ML estimates (not first-principles results).

When amorphous LaSiAlOxNy (La:Si:Al = 61:34:5, O:N = 81:19) is calculated with ML-r2SCAN (remark: a learned potential made the glass), the formation energy is -3.04 eV/atom.

When Pb2SnZn2Eu (Imma, no. 74) is calculated with ML-r2SCAN, the mean linear thermal expansion at 300 K is 20.3 ppm/K.

When a GdSi contact to AlGaN2(000-1) is calculated with ML-r2SCAN, the interface energy is 0.54 J/m².

We ran ML-r²SCAN with HSE06 band edges on a CuAl contact to AlGaAs2(001) (remark: this method failed a lab check) and found that its electron barrier is 0.88 eV.

We ran ML-r²SCAN+rVV10 with HSE06 band edges on Ti5Te4(100)/UO2F2(0001) (remark: this method failed a lab check) and found that its electron barrier is 0.69 eV.

We ran ML-r²SCAN+rVV10 on Gd2La2SiGeO10 (P21/c, no. 14) and found that its predicted band gap is 4.55 eV.

We ran ML-HSE06 on TaMg2La3O9 (P21/c, no. 14) and found that its predicted band gap is 5.54 eV.

We ran ML-PBEsol on a neutral Cu vacancy defect (VCu) in InCu2Pd8 (C2/m, no. 12) (Cu-rich) and found that its formation energy is 1.38 eV.

We ran ML-r²SCAN+rVV10 on the (010) surface of Rb2SrPbSb2 (Ibam) and found that its surface energy is 0.23 J/m².

When a Cr2FeCdLiAsO8(001) slab (P-1, no. 2) is calculated with an ML model of the study of adsorption in HSE06+D4 (starting from r²SCAN's structures), the adsorption energy of H2O by HSE06+D4 is -1.08 eV.

When β-(AlxGa1−x)2O3 (x = 0.375)/β-(AlxGa1−x)2O3 (x = 0.625), (001) orientation, at the in-plane lattice constant of β-Al1.5Ga0.5O3 is calculated with an ML model of a dielectric-dependent hybrid + SOC (remark: this method failed a lab check), the hole barrier from the first layer into the second is 0.13 eV.

When a Rh2Sn contact to diamond(110) is calculated with ML-r²SCAN with HSE06 band edges (remark: this method failed a lab check), the electron barrier is 4.18 eV.